Estimates for ideal, clean interfaces

Crystal & Functional & Remark & Ideal work of separation [J/m²] \\
\hline
NiGe(101) grown on Mo$_3$B$_2$(100) & ML-r²SCAN+rVV10 & - & 3.94 \\
Fe(110) grown on ZrRu(100) & ML-r²SCAN+rVV10 & - & 4.32 \\
Sr$_3$P$_2$O$_8$(01$\bar{1}$2) grown on Ca$_4$P$_2$O(001) & ML-r²SCAN+rVV10 & - & 0.89 \\
CoGa$_3$(001) grown on TiB(001) & ML-r²SCAN+rVV10 & - & 4.07 \\
LaCu$_2$(0001) grown on CaCN$_2$(01$\bar{1}$2) & ML-r²SCAN+rVV10 & this method failed a lab check: work of separation & 0.82 \\
Co$_2$FeSi(110) grown on SmSF(001) & ML-r²SCAN+rVV10 & this method failed a lab check: work of separation & 1.59 \\
hexagonal MoS$_2$(0001) grown on Bi$_2$GeO$_5$(110) & ML-r²SCAN+rVV10 & - & 0.25 \\
Fd-3m YPt2(110) on Cmc21 K2S3(010) & ML-r²SCAN+rVV10 & this method failed a lab check: work of separation & 1.73 \\
Ag(111) grown on Pt$_3$Ge(112) & ML-r²SCAN+rVV10 & - & 2.5 \\
P63/mmc Hf(10-11) on I4mm BaSrTi2O6(100) [perovskite (110)] & ML-r²SCAN+rVV10 & this method failed a lab check: work of separation & 2.78 \\
Cu(111)/Ti-ended CaTiO$_3$(010) interface & ML-r²SCAN+rVV10 & this method failed a lab check: a work of adhesion's change between two substrates & 1.13 \\
ScPt(111) grown on Zr$_5$Si$_3$(0001) & ML-r²SCAN+rVV10 & - & 3.87 \\
RbNdO$_2$(0001) grown on ε-GaSe(0001) & ML-r²SCAN+rVV10 & - & 0.28 \\
HfTe$_2$(0001) grown on YPt$_2$(111) & ML-r²SCAN+rVV10 & - & 1.27 \\
triclinic HfZrO$_4$(001) [baddeleyite (001)] grown on ZnAl$_2$S$_4$(100) & ML-r²SCAN+rVV10 & - & 1.34 \\
V$_2$GaC(0001) grown on BaMoO$_3$(110) & ML-r²SCAN+rVV10 & - & 2.9 \\
Be(0001) on Ti-ended Ti3AlC2(0001) (312 MAX structure) & ML-r²SCAN+rVV10 & this method has passed no lab check, and failed one on pairs that react & 4.28 \\
TaB$_2$(10$\bar{1}$1) grown on ZrW$_2$(110) & ML-r²SCAN+rVV10 & - & 4.59 \\
MgO(100) grown on FeAs$_2$(010) & ML-r²SCAN+rVV10 & - & 0.46 \\
I-42m Cu2ZnGeS4(110) on F-43m CdS(110) & ML-r²SCAN+rVV10 & - & 0.7 \\
BaNb$_7$O$_9$(001) grown on TiO$_2$(100) [P4$_2$/mnm] & ML-r²SCAN+rVV10 & this method failed a lab check: work of separation & 1.29 \\
ZrS(001) grown on CrO$_2$(100) & ML-r²SCAN+rVV10 & - & 1.85 \\
LiF(100) grown on HfSe$_3$(001) & ML-r²SCAN+rVV10 & - & 0.27 \\
Ti$_6$Ge$_5$(010) grown on NaTmS$_2$(10$\bar{1}$4) & ML-r²SCAN+rVV10 & this method failed a lab check: work of separation & 1.08 \\